# Neural-network predictions for possibly hypothetical materials (not calculations)

Formula, Method, Remark, Mass per unit volume [g/cm^3]
amorphous Si72Co18La10 oxynitride with 5% N, ML-r²SCAN+rVV10, a learned potential made the glass, 3.1